Approximate values from a learned model (not simulated directly)

compound; space group; theory; plasma frequency along the direction where it is highest [eV]
Y4Al5Ga2Cu9Pd3; P2/m; ML-r2SCAN meta-GGA; 5.22
yttrium tantalum titanium silicide Y4TaTi7Si8; P4/mbm; ML-r2SCAN meta-GGA; 2.37
Sr3Pd2Cu2As4; P-3m1; ML-r2SCAN meta-GGA; 4.43
Mg4Ti3Mo2W2N12; Pmm2; ML-r2SCAN meta-GGA; 2.98
intermetallic Ti5Ta2Ir5; C2/m; ML-r2SCAN meta-GGA; 3.54
Mn2AlGeRh4; Pmc2_1; ML-r2SCAN meta-GGA; 4.26
Ir4SnSi3; Pm; ML-r2SCAN meta-GGA; 5.98
intermetallic Ca2MoAl; R3m; ML-r2SCAN+rVV10; 3.66